Rough figures, taken from calculations and perturbed at random

[approximate HSE06] zinc-blende GaAs, S on As's site next to a vacancy of As (remark: the host may rearrange around S_As–v_As(0); S_As–v_As(-1) can rearrange into a lower defect; the host may rearrange around S_As–v_As(-1); S_As–v_As can rearrange into a lower defect): thermodynamic 0/-1 level above the valence band = 1.05 eV
[approximate HSE06] wurtzite AlN, 1NN complex of a vacant Al site with C on the N sublattice (remark: C_N–v_Al(-4) may not be converged; C_N–v_Al can rearrange into a lower defect): thermodynamic charge transition level (-3/-4) from the valence band = 4.62 eV
[approximate HSE06] monoclinic HfO2, W on Hf's site next to a vacancy of Hf (remark: W_Hf–v_Hf(+2) can rearrange into a lower defect; the host may rearrange around W_Hf–v_Hf(+2); a lower state of W_Hf–v_Hf(+2) may be missing; the host may rearrange around W_Hf–v_Hf(+1); W_Hf–v_Hf can rearrange into a lower defect): transition level above valence band (+2/+1) = 0.8 eV
[approximate HSE06] diamond (C), 1NN complex of the Mg_C substitutional defect with Si occupying one C site: position of the +1/0 level above the VBM = 0.12 eV